Estimates, from a fitted model

# ML-estimated band gap [electron volts]; ML-estimated mean atomic volume [Å³]
Ge0.89Sn0.11S is 1.5 22
In<sub>2</sub>Li<sub>2</sub>GeTe<sub>6</sub> is 1.2 31
Ba<sub>2</sub>NCl is 2.0 27
YNaBaS<sub>3</sub> is 3.6 25
Cr<sub>2</sub>Pr<sub>5</sub>O<sub>10</sub>F is 2.7 13.8
cubic CsBr<sub>0.25</sub>I<sub>0.75</sub> (No. 225) is 6.1 46
In1.94Fe0.06S3 is 2.0 23
Ag0.08Li0.92LuS2 is 3.2 19.8
Fe(NSiO)2 is 3.0 11.2
Ga<sub>0.05</sub>TePb<sub>0.95</sub> is 0.36 33
LiCo<sub>0.03</sub>Bi<sub>2.97</sub>Cl<sub>2</sub>O<sub>4</sub> is 3.1 17.7
cubic CsTeIBr<sub>2</sub> (No. 221) is 1.7 40
Pb0.96Cu0.04CO3 is 3.8 13.4
V<sub>2</sub>GeO<sub>4</sub> is 0.9 10.9
ZnMo<sub>0.57</sub>W<sub>0.43</sub>O<sub>4</sub> is 3.5 12.8
SmNaGeS<sub>4</sub> is 3.0 24
orthorhombic In<sub>0.98</sub>Sc<sub>0.02</sub>ReO<sub>3</sub> (No. 62) is 0.73 11.9
OsSbO is 1.1 15.2
Pr<sub>0.98</sub>Sb<sub>1.02</sub>YO<sub>4</sub>Cl is 2.8 16.6
AgAs<sub>0.51</sub>Sb<sub>0.49</sub>S<sub>2</sub> is 1.9 22
Li2.25Na0.75P is 2.1 16.7
monoclinic CdBa<sub>2</sub>Si<sub>2</sub>S<sub>7</sub> (No. 15) is 3.6 25
TbMoO4Cl is 3.2 17.0
Pb0.92Sn0.08S is 0.47 26